compound, symmetry, functional, universal anisotropy
B6H15BrN2Se, P-1, ML-r2SCAN+rVV10, 2.1
orthorhombic Sr₂Rh₂Cu, Immm, ML-r2SCAN, 0.9
Rh3Sn2Bi, P6mm, ML-r2SCAN, 0.23
tetragonal La₆Mg₂Sn₂CSeO₅, P4/mmm, ML-r2SCAN+rVV10, 0.6
SmScHgTl, F-43m, ML-r2SCAN, 1.9
trigonal RuRh₅Pd₂, P3̄m1, ML-r2SCAN, 0.3
tetragonal Ti₅Pt₄Au, P4/mmm, ML-r2SCAN, 0.7
tetragonal SrCoZn₂Ga, P4/mmm, ML-r2SCAN, 4
orthorhombic Ge₃Te₂Se₆, Cccm, ML-r2SCAN+rVV10, 3
orthorhombic Ca₅La₂Tb₂Ir, Cmmm, ML-r2SCAN, 0.9
hexagonal Nb₄GaGeN₂, P6̄m2, ML-r2SCAN, 0.8
tetragonal YFe₉Zn₂, P4/mbm, ML-r2SCAN, 1.0
rhombohedral SrPdScZn, R3m, ML-r2SCAN, 1.3
rhombohedral Ti₄N₃P, R3̄m, ML-r2SCAN, 0.14
tetragonal ScMnCu₄Co₂, I4₁/amd, ML-r2SCAN, 1.2
tetragonal Ti₂MgPt, P4/mmm, ML-r2SCAN, 1.1